Estimates, from a fitted model

Columns: ML-estimated thermal conductivity [W m⁻¹ K⁻¹]; ML-estimated bulk modulus K [GPa]
KCaF₃ is 4.44 50
La₃AgSnS₇ is 0.89 59
Cs₂CdSnSe₄ is 0.59 17.0
CaS₃Ti is 1.00 71
LaSSb₂ is 12.4 64
SrMgC₂O₆ is 3.14 83
Bi₁.₁Yb₀.₉Si₂O₇ is 3.07 105
KScW2O8 (space group C2/c) is 2.91 98
CsAsO₂ is 1.27 20.1
Ge₀.₉₉Lu₀.₀₁O₂ is 30.3 115
RbSc(SeS3)2 is 0.94 18.1
GaMgBi is 4.18 38.7
V₃S₅ is 2.73 84
ErZnIn₃S₈Ge is 0.96 53
SrSnSe₃ is 0.69 42.4
Cu₁.₈S₀.₆Ca₀.₄ is 15.0 86
Ba₂ZrSe₂S₂ is 0.93 57
Rb₃LaZnTe₄Se₂ is 0.59 23.4
Sn₀.₆₃Al₀.₃₇O₂ is 31.8 216
TbCuH2O (space group Cmcm) is 2.79 90
tetragonal Tl₀.₃InCu₀.₆₄₆Ag₀.₀₃₄Te₂ (space group I4̄2d, tetragonal) is 1.11 33.8
TbPdSb is 2.16 95
Y₂TiTe₄ is 0.98 43.7
CsMn₂Cl₅ is 0.95 17.6